Estimated by a model fitted to DFT

{"compound": "4H-silicon carbide", "system": "O_Si-F_i complex", "method": "estimated DFT-HSE06", "remark": "shallow levels aren't counted", "(+1/0) thermodynamic transition level above the valence band edge [eV]": 1.76}
{"compound": "cubic diamond (carbon)", "system": "H_i-Ni_i complex", "method": "surrogate DFT-HSE06", "remark": "shallow levels aren't counted", "(0/−1) thermodynamic transition level above the valence band edge [eV]": 4.03}
{"compound": "baddeleyite (zirconia)", "system": "Nb_Zr-O_Zr complex", "method": "ML-predicted DFT-HSE06", "remark": "shallow levels aren't counted", "(0/−1) thermodynamic transition level above the valence band edge [eV]": 3.1}
{"compound": "rutile titanium dioxide", "system": "P_i migration, q = -1", "method": "ML-estimated DFT-r2SCAN", "migration barrier [eV]": 1.1}
{"compound": "low quartz (silica)", "system": "Na_Si-F_i complex", "method": "ML-predicted DFT-HSE06", "complex binding energy (isolated defects minus complex) for neutral pair from neutral constituents [eV]": 2.49}
{"compound": "zincblende cadmium telluride", "system": "Ti_i migration, q = +2", "method": "ML-predicted DFT-r2SCAN", "migration barrier [eV]": 1.01}
{"compound": "wurtzite zinc oxide", "system": "rhenium–vacancy pair moving on the zinc sublattice, q = -1", "method": "ML-DFT-r2SCAN", "migration barrier [eV]": 1.74}
{"compound": "α-tin monoxide", "space_group": "P4/nmm", "system": "N_O-N_O complex", "method": "estimated DFT-HSE06", "complex binding energy (isolated defects minus complex) for N_O^-1 + N_O^-1 + 2 h⁺ -> (N_O–N_O)^0 [eV]": 0.56}
{"compound": "baddeleyite-type hafnium oxide", "system": "Fe_Hf-La_Hf complex", "method": "ML-predicted DFT-HSE06", "complex binding energy (isolated defects minus complex) for neutral pair from neutral constituents [eV]": 0.86}
{"compound": "corundum (alumina)", "system": "Sn_Al-Na_i complex", "method": "ML-DFT-HSE06", "remark": "shallow levels aren't counted", "(0/−2) thermodynamic transition level above the valence band edge [eV]": 7.54}
{"compound": "wurtzite aluminum nitride", "space_group": "P63mc", "system": "Ge_Al-O_i complex", "method": "ML-DFT-HSE06", "complex binding energy (isolated defects minus complex) for E_F at the VBM [eV]": -0.49}
{"compound": "zincblende boron arsenide", "system": "H_i migration, q = +1", "method": "estimated DFT-HSE06", "migration barrier [eV]": 0.61}
{"compound": "α-gallium nitride", "system": "Be_Ga-O_i complex", "method": "ML-DFT-HSE06", "remark": "shallow levels aren't counted", "(0/−1) thermodynamic transition level above the valence band edge [eV]": 1.11}
{"compound": "rocksalt magnesium oxide", "system": "Ge_Mg-Sb_Mg complex", "method": "ML-DFT-HSE06", "remark": "shallow levels aren't counted", "(+1/−1) thermodynamic transition level above the valence band edge [eV]": 5.29}
{"compound": "zinc-blende SiGe", "space_group": "F-43m", "system": "B on Ge's site next to Pd on Si's site, an ordered alloy", "method": "estimated DFT-HSE06", "remark": "shallow levels aren't counted", "(0/−1) thermodynamic transition level above the valence band edge [eV]": 0.41}
{"compound": "A-type lanthanum oxide", "system": "Cu_La-Ni_La complex", "method": "surrogate DFT-HSE06", "complex binding energy (isolated defects minus complex) for Cu_La^0 + Ni_La^+1 -> (Cu_La–Ni_La)^+1 [eV]": 0.76}